# ML estimates for possibly hypothetical materials

- orthorhombic GaInF4 [Pnma, no. 62], (010) surface: ML-DFT (r2SCAN) ionization energy 5.41 eV
- monoclinic WSr3N4 [C2/c, no. 15], (110) surface: ML-DFT (r2SCAN) ionization energy 3.02 eV
- orthorhombic TaCaBaN3 [Cmcm, no. 63], (130) surface: ML-DFT (r2SCAN) ionization energy 2.83 eV
- Ba2AuP [I41/amd], (100) surface: ML-r²SCAN+rVV10 ionization energy 3.10 eV
- monoclinic Mg2DyCa2LiS6 [C2/m, no. 12], (111) surface: ML-r²SCAN+rVV10 (remark: 4f levels left out) ionization energy 5.42 eV
- monoclinic Sb4Se5 [P2_1/m, no. 11], (100) surface: ML-r²SCAN+rVV10 ionization energy 4.97 eV
- tetragonal In2TiHf2O9 [I4_1/a, no. 88], (001) surface: ML-DFT (r2SCAN) ionization energy 7.13 eV
- Na3BAs2 [Ibam], (010) surface: ML-DFT (r2SCAN) ionization energy 2.98 eV
- AgGeF3 [R3m], (10-17) surface: ML-DFT (r2SCAN) ionization energy 6.49 eV
- MgNi9O10 [P-1], (2-21) surface: ML-r²SCAN+U ionization energy 5.01 eV
- cubic ScRbFr2F6 [Fm-3m, no. 225], (111) surface: ML-DFT (r2SCAN) ionization energy 6.02 eV
- triclinic Ga2YLaBa4O10 [P-1, no. 2], (100) surface: ML-DFT (r2SCAN) ionization energy 4.64 eV